Properties predicted by machine learning for known or invented materials (not simulated directly)

1. EuHfP2O8 (P-1): ML-r2SCAN vibrational free energy (298 K) 60 meV/atom
2. MgZn2Cl6 (P-31m): ML-r²SCAN+rVV10 vibrational free energy (298 K) -19 meV/atom
3. Y3(BO3)Se3 (P-1): ML-r2SCAN vibrational free energy (298 K) 18 meV/atom
4. RbZn2AsH2 (Cmcm): ML-r2SCAN vibrational free energy (298 K) 23 meV/atom